Surrogate-model predictions

ML-estimated HSE gives a Li_In-Sr_Zn pair in InGaZnO4 (IGZO) [P2/m, monoclinic] (compositionally ordered alloy) (remark: shallow levels aren't counted) a (1+/0) level's depth below the conduction band minimum of 2.46 eV.
ML-HSE predicts that a Br_O-Lu_Hf pair in HfO2 (hafnium oxide) [Pca21, orthorhombic] (remark: shallow levels aren't counted) has a (2+/0) level's depth below the conduction band minimum of 5.12 eV.
surrogate HSE gives a C_Zr-La_Zr pair in monoclinic zirconia (remark: shallow levels aren't counted) a (1−/3−) level's depth below the conduction band minimum of 0.77 eV.
surrogate HSE predicts that a Ca_In-Ge_In pair in bixbyite indium oxide [Ia-3, cubic] (remark: shallow levels aren't counted) has a (1+/0) level's depth below the conduction band minimum of 2.13 eV.
estimated HSE gives a C_P-Ni_i pair in zincblende gallium phosphide (remark: shallow levels aren't counted) a (0/1−) level's depth below the conduction band minimum of 1.25 eV.
surrogate HSE predicts that a Ca_Si-Be_i pair in α-quartz silica (remark: shallow levels aren't counted) has a (2+/1+) level's depth below the conduction band minimum of 7.28 eV.
ML-predicted HSE gives a Mo_Al-Sb_Al pair in wurtzite aluminum nitride (remark: shallow levels aren't counted) a (3+/2+) level's depth below the conduction band minimum of 3.25 eV.
surrogate HSE gives a Ge_Zn-V_Zn pair in B4 zinc oxide (remark: shallow levels aren't counted) a (2+/1+) level's depth below the conduction band minimum of 2.52 eV.
estimated HSE gives a Ge_La-N_i pair in hexagonal lanthanum oxide (remark: shallow levels aren't counted) a (3+/2+) level's depth below the conduction band minimum of 3.38 eV.
ML-HSE predicts that a Re_Ga-Li_i pair in wurtzite gallium nitride (remark: shallow levels aren't counted) has a (4+/3+) level's depth below the conduction band minimum of 2.98 eV.
estimated HSE gives a Sn_Sr-Mn_i pair in antiferrodistortive strontium titanate (remark: shallow levels aren't counted) a (4+/3+) level's depth below the conduction band minimum of 1.36 eV.
surrogate HSE predicts that a Hf_Ga-Na_Ga pair in β-gallium oxide (remark: shallow levels aren't counted) has a (0/1−) level's depth below the conduction band minimum of 3.17 eV.
surrogate HSE predicts that an As_Ga-Cl_i pair in ZB gallium arsenide (remark: shallow levels aren't counted) has a (0/1−) level's depth below the conduction band minimum of 0.41 eV.
ML-estimated HSE predicts that Sn on Hf's site next to interstitial H in HfSiO4 [I41/amd] (remark: shallow levels aren't counted) has a (1−/3−) level's depth below the conduction band minimum of 1.38 eV.
ML-estimated HSE predicts that Ca on Al's site next to Zn on Al's site in α-Al2O3 [R-3c] (remark: shallow levels aren't counted) has a (1+/0) level's depth below the conduction band minimum of 7.44 eV.
ML-predicted HSE gives a Cl_Ge-Ge_i pair in diamond-cubic germanium [Fd-3m, cubic] (remark: shallow levels aren't counted) a (1+/0) level's depth below the conduction band minimum of 0.15 eV.
estimated HSE predicts that a Be_Ge-V_Ge pair in rutile germanium dioxide (remark: shallow levels aren't counted) has a (5−/6−) level's depth below the conduction band minimum of 0.67 eV.
surrogate HSE predicts that a N_O-Sn_Ti pair in anatase titanium dioxide (remark: shallow levels aren't counted) has a (5+/1−) level's depth below the conduction band minimum of 1.52 eV.
ML-HSE predicts that a V_W-Cl_i pair in tungstenite (tungsten disulfide) [P63/mmc, hexagonal] (remark: shallow levels aren't counted) has a (0/1−) level's depth below the conduction band minimum of 1.18 eV.
ML-predicted HSE predicts that a V_O-Na_i pair in C-type scandium oxide (remark: shallow levels aren't counted) has a (2+/1+) level's depth below the conduction band minimum of 2.22 eV.
ML-HSE gives a C_O-C_O pair in ceria (CeO2) (remark: shallow levels aren't counted) a (0/2−) level's depth below the conduction band minimum of 0.22 eV.
surrogate HSE predicts that an Au_Si-Li_i pair in 4H-silicon carbide (remark: shallow levels aren't counted) has a (1+/0) level's depth below the conduction band minimum of 2.84 eV.
ML-predicted HSE predicts that an I_O-In_Sn pair in tetragonal rutile tin dioxide (remark: shallow levels aren't counted) has a (2+/1+) level's depth below the conduction band minimum of 1.98 eV.
ML-estimated HSE gives a F_O-Na_Si pair in sinoite (disilicon dinitride oxide) (remark: shallow levels aren't counted) a (2−/4−) level's depth below the conduction band minimum of 0.46 eV.
ML-HSE predicts that a Sb_Si-Co_i pair in c-silicon (remark: shallow levels aren't counted) has a (1+/0) level's depth below the conduction band minimum of 0.16 eV.
surrogate HSE gives Be on Mg's site next to Cl on O's site in MgO [Fm-3m] (remark: shallow levels aren't counted) a (1+/0) level's depth below the conduction band minimum of 0.73 eV.
estimated HSE gives an I_P-Zr_In pair in cubic indium phosphide [F-43m, cubic] (remark: shallow levels aren't counted) a (3+/1+) level's depth below the conduction band minimum of 0.56 eV.
ML-estimated HSE predicts that a Ti_Al-V_Al pair in cubic aluminum arsenide (remark: shallow levels aren't counted) has a (1−/2−) level's depth below the conduction band minimum of 1.06 eV.
ML-estimated HSE predicts that a Na_Si-F_i pair in zincblende Si0.5Ge0.5 (compositionally ordered alloy) (remark: shallow levels aren't counted) has a (0/2−) level's depth below the conduction band minimum of 0.51 eV.